These calculated values have been blurred a little, so none is exact

approximate HSE06 predicts that P on C's site next to a vacancy of Si in 4H-SiC (P63mc) (remark: P_C–v_Si(0) can rearrange into a lower defect; P_C–v_Si can rearrange into a lower defect; v_Si can rearrange into a lower defect) has a complex binding energy with E_F at the valence band's top of 1.17 eV.
approximate HSE06 gives the first-neighbour pair formed by a vacant Se site and P on the Se sublattice in 2H-WSe2 (P63/mmc) a binding energy with the Fermi level at the valence band's top of -0.04 eV.
approximate HSE06 predicts that the F_O substitutional defect in the first coordination shell of one Al atom in place of a host Ga atom in InGaZnO4 (P2/m) (an ordered alloy) has a binding energy, neutral complex from neutral partners of 0.22 eV.
approximate HSE06 gives the first-neighbour pair formed by Zn occupying one Al site and a single N vacancy in 2H-AlN a binding energy (positive if they attract) (between neutral defects) of 5.06 eV.
approximate HSE06 gives Ta at a Zr site beside Mg substituting for Zr in monoclinic ZrO2 (P21/c) (remark: the host may rearrange around Mg_Zr–Ta_Zr(+1)) a ε(+1/-1) above the valence band maximum of 0.78 eV.
approximate HSE06 predicts that the Au_Si-Fe_i complex in diamond cubic Si (Fd-3m) (remark: at or just beyond a band edge in HSE06) has a ε(+2/+1) − E_V of -0.23 eV.
approximate HSE06 gives interstitial C [0] in bulk 2H-WS2 a migration energy (within the (0 0 1) plane) of 2.8 eV.
approximate HSE06 gives Ca hopping via vacancies in MgO (Fm-3m) (rock-salt, on Mg's site, paired with a vacancy of Mg, charge -2) a migration barrier (in all three dimensions) of 1.82 eV.
approximate HSE06 predicts that interstitial lithium beside lanthanum in place of one hafnium atom in monoclinic HfO2 has a neutral complex dissociation energy of 5.08 eV.
approximate r2SCAN gives interstitially diffusing Zr in the +4 charge state in BN (zinc-blende) (remark: In r2SCAN a form with the displaced host atom further from the guest, or the host further rearranged, lies up to 0.6 eV below the lowest compact form) a migration barrier (in all three dimensions) of 3.46 eV.
approximate HSE06 predicts that the F-on-O substitution next to a vacancy left by a missing Al atom in alpha-Al2O3 (R-3c) (remark: the host may rearrange around F_O–v_Al(+1)) has a E_C − ε(+1/0) of 7.23 eV.
approximate HSE06 gives S on the P sublattice in the first coordination shell of S occupying one P site in zinc-blende InP an energy gain upon S_P(+1) + S_P(+1) → S_P–S_P(+2) of 0.01 eV.